Estimates, from a fitted model

Columns: ML-estimated Debye temperature [K]; ML-estimated bulk modulus [GPa]; ML-estimated thermal conductivity [W/(m K)]
Pr0.9604Dy0.0196Sb0.81Te1.21 220 61 7.9
Ba2H4Ir 210 36.2 1.61
Li2H2FeOF5 440 43.5 2.42
YMn6Si6 660 159 6.7
SmAl8Co4 520 120 20.1
CsCuSnS3 200 27.5 0.71
CuIr2Te3.96Se0.04 160 83 4.27
PIr2Sn 250 189 14.8
Ag0.03Ta0.97V0.03Se2 200 49.4 2.94
TbTaCr2NiO8 510 190 2.47
CuMo2S4 320 111 2.90
Ba2Sn0.5Ge0.5 150 23.6 0.51
Ti2Sn0.9As0.1C 510 154 28.3
Nd0.9Pr0.1Ir2 220 181 5.6
CdMn2Sn 250 60 9.9
La2AlPd9 290 136 33.6